Surrogate-model predictions

* 4H-SiC, complex of arsenic in place of one carbon atom and boron at a carbon site: surrogate HSE06 (remark: shallow levels aren't counted) +1/0 charge-state transition energy above the VBM 0.44 eV
* monoclinic ZrO2, 1NN complex of Li at a site normally held by Zr with Ba occupying one Zr site: surrogate HSE06 pair binding energy at total charge -1 2.19 eV
* monoclinic HfO2 (P21/c), Fe on Hf's site next to Y on Hf's site: estimated HSE06 E_B (neutral) 0.76 eV